Values estimated by a neural network for possibly hypothetical materials (not simulated directly).

compound	symmetry	case	method	remark	result
monoclinic BiScTe$_{3}$	#11	neutral point defect V$_{Te}$, Te-rich growth conditions	ML-r2SCAN+rVV10	-	formation energy 1.69 eV
Li5ScGaCoO8	Pbcn	-	ML-r2SCAN+U	-	predicted electronic band gap 1.04 eV
tetragonal Hf$_{2}$Zn	#139	neutral point defect V$_{Zn}$, Zn-rich growth conditions	ML-DFT-r2SCAN	-	formation energy 1.78 eV
monoclinic Tl$_{3}$YAc$_{2}$S$_{6}$	#12	point defect Zr$_{Ac}$	ML-DFT-HSE06	further charges may be stable	(+1/0) charge transition level above the VBM 1.66 eV
monoclinic K$_{8}$Mg$_{3}$ZnFe$_{2}$Te$_{10}$	#14	-	ML-DFT-r2SCAN	-	predicted electronic band gap 1.13 eV
amorphous Al73Ge27 oxynitride with 36% N	-	-	an ML model of a learned potential	-	density (d) 3.36 g/cc
orthorhombic Sr$_{3}$Zn$_{2}$O$_{5}$	#71	(Zn_Sr + Sr_Zn) defect complex, charge: 0	ML-DFT-r2SCAN	-	defect formation energy E$_{form}$ of a closely spaced antisite pair 2.52 eV
monoclinic Ba$_{5}$SrO$_{6}$	#12	point defect Nd$_{Sr}$	ML-r2SCAN with HSE06 band edges	further charges may be stable; 4f levels left out	(+1/0) charge transition level above the VBM 3.46 eV